Estimates, from a fitted model

Columns: ML-estimated band gap [electronvolts]; ML-estimated Young's modulus [gigapascals]; ML-estimated bulk modulus B [gigapascals]
Na1.5Ag1.5PSSe3: 2.35 31.6 31.3
GaP0.98Bi0.02: 2.15 132 86
Mg4Mo6N12Se: 1.67 204 175
KCoC3N3 (space group P21/c): 3.61 37.2 28.4
KPWO6: 3.69 100 60
Sn0.23Ca0.77S: 2.35 89 59
FeCoMo3O8: 1.08 163 153
BaNa2Mo2O8: 4.21 65 47.4
Mg3Ga2Si6O18: 7.86 188 151
Ag3SI0.8Br0.2: 1.04 29.2 43.9
VSnIr: 0.85 164 158
Rb3Ti2P5S18 (space group Cc, #9): 1.99 27.2 17.9
NdMgAsO: 1.99 123 83
SiPdS (space group Pca2_1, #29): 1.13 161 131
Al4GeS4: 2.36 69 48.1
Ba3S2O9: 7.35 62 60